Properties predicted by machine learning for possibly hypothetical materials (not simulated directly).

With ML-DFT (r2SCAN), we obtain for the (013) surface of Na2MgZr2N4 [Amm2] an ionization potential (IP) of 3.16 eV. Calculations on the (110) surface of Ba4Na6O12Ge [I-43m] with ML-DFT (r2SCAN) yield an ionization potential (IP) of 2.91 eV. Calculations on a (001)-oriented YAl7Te16O44 surface [P1] with ML-r2SCAN+U+rVV10 yield an ionization potential (IP) of 5.68 eV. Calculations on a (100)-oriented SbOsTe surface [P21/c] with ML-DFT (r2SCAN) yield an ionization potential (IP) of 4.94 eV. Calculations on the (201) face of LiBi2O2(AlO3) [Pbam] with ML-r2SCAN+U yield an ionization potential (IP) of 5.54 eV. With ML-DFT (r2SCAN), we obtain for the (010) surface of CaLaMgTaO6 [Pc] an ionization potential (IP) of 6.19 eV. Calculations on the (010) surface of Co3WN4 [Pmn21] with ML-DFT (r2SCAN) yield an ionization potential (IP) of 4.73 eV. With ML-DFT (r2SCAN), we obtain for a (001)-oriented M-LiTa3O8 surface an ionization potential (IP) of 8.50 eV. With ML-DFT (r2SCAN), we obtain for a (001)-oriented CaZr4N6 surface [P2/m] an ionization potential (IP) of 2.09 eV. With ML-DFT (r2SCAN), we obtain for the (110) surface of BeO [F-43m] an ionization potential (IP) of 7.47 eV. Calculations on a (10-1)-oriented Ag2SiSe3 surface [P21/c] with ML-DFT (r2SCAN) yield an ionization potential (IP) of 5.53 eV. With ML-DFT (r2SCAN), we obtain for a (010)-oriented BaLi2SnS4 surface [I222] an ionization potential (IP) of 6.44 eV.